Estimates for ideal, clean interfaces

Crystal	Theory	Remark	Work of separation [J/m²]
Fd-3m NdPt2(100) on I4/mmm NbPd3(001)	surrogate r2SCAN+rVV10	-	4.07
Zr3AlN(001) (Cmcm)/YPt3(100) (Pm-3m) stack	surrogate r2SCAN+rVV10	-	5.2
WS2(0001) (P6_3/mmc)/KAgO(101) (I4/mmm) stack	surrogate r2SCAN+rVV10	-	0.24
Cmm2 V2MoO8(010) on F-43m BeTe(110)	surrogate r2SCAN+rVV10	-	1.15
Nb5B6(010) (Cmmm)/BaAgP(10-10) (P6_3/mmc) stack	surrogate r2SCAN+rVV10	this method failed a lab check: work of separation	1.67
MoO2(100) (P2_1/c)/KLaTe2(0001) (R-3m) stack	surrogate r2SCAN+rVV10	this method failed a lab check: work of separation	0.29
P63/mmc Tc(0001) on P63/mmc WSe2(0001)	surrogate r2SCAN+rVV10	this method failed a lab check: work of separation	1.19
Mo5Ge3(101) (I4/mcm)/TiSe2(0001) (P-3m1) stack	surrogate r2SCAN+rVV10	-	1.58
R-3c Al2O3(11-23) on Fm-3m KF(100)	surrogate r2SCAN+rVV10	-	1.1
R-3 ZnTiO3(10-14) on Pca21 ZrO2(110)	surrogate r2SCAN+rVV10	-	1.99
Pm-3m CsHgF3(100) on P63mc BeO(11-20)	surrogate r2SCAN+rVV10	-	1.49
ErAs(100) (Fm-3m)/TiN(100) (Fm-3m) stack	surrogate r2SCAN+rVV10	-	1.06